Estimates, from a fitted model

Short answer: ML-estimated elastic constant C44 of rubidium nitride (Rb3N) is 1.96 GPa. Reminder to self: ML-estimated elastic constant C44 of calcium scandium aluminum fluoride (Ca2Sc2Al3F19) = 34 GPa. Panel (b): ZrC0.9024N0.0376 [Fm-3m, #225], room-temperature ML-estimated elastic stiffness constant C44 160 GPa.